Approximate values from a learned model for real and hypothetical materials (not calculations):

Q: What does ML-r2SCAN with hybrid band edges give for amorphous Ta0.6In0.4O2.1 on GaN (remark: a learned potential made the glass; this method failed a lab check)?
A: The electron injection barrier is 0.67 eV.

Task: estimate the ML-DFT-r2SCAN result for the In_Sn + Sn_In antisite pair in ZnIn<sub>2</sub>SnN<sub>4</sub> [P-1] (charge: 0).
Answer: defect formation energy E<sub>form</sub> of a closely spaced antisite pair -0.17 eV

Task: estimate the ML-DFT-r2SCAN result for La2Zn3In5 [Ibam].
Answer: heat of formation -0.47 eV per atom

Task: estimate the ML-r2SCAN+U result for Sr<sub>2</sub>MgGaF<sub>8</sub> [P2/m].
Answer: B<sub>0</sub> 64 GPa

Q: What does an ML model of a dielectric-dependent hybrid + spin-orbit coupling give for the NaSbO<sub>3</sub>–AgSbO<sub>3</sub> heterointerface, coherently strained to (001)-oriented SrGeO<sub>3</sub> (remark: this method failed a lab check)?
A: The VBO (NaSbO<sub>3</sub> relative to AgSbO<sub>3</sub>) is -1.58 eV.

Task: estimate the ML-r2SCAN with HSE06 band edges result for ErH2/β-Ga2O3(100) (remark: this method failed a lab check; 4f levels left out).
Answer: electron barrier height 0.02 eV

Q: What does ML-r2SCAN+rVV10 give for bilayer AlSeCl (remark: this method failed a lab check)?
A: The W<sub>sep</sub> is 0.180 J m-2.

Q: What does ML-r2SCAN+rVV10 give for glassy Zr-Ga-Ta-O (cation ratio Zr:Ga:Ta = 45:32:23) (remark: a learned potential made the glass)?
A: The gravimetric density is 6.06 g cm⁻³.